Al2Ca3Na2F14 (space group I213) | ML-r²SCAN | vibrational free energy at 200 K 42.7 meV per atom